Estimates for ideal, clean interfaces

CoGe2(111)/ZrTe2(0001) junction; ML-r2SCAN+rVV10; separation work: 0.5 J m-2
Sr3BiN(100)/Ca4As2O(001) junction; ML-r2SCAN+rVV10; separation work: 0.9 J m-2
SrTiO3(100)/SrN2O6(100) junction; ML-r2SCAN+rVV10; separation work: 0.6 J m-2
P6222 NbGe2(10-11) on R-3m KSmS2(0001); ML-r2SCAN+rVV10 (remark: this method failed a lab check: work of separation); separation work: 0.3 J m-2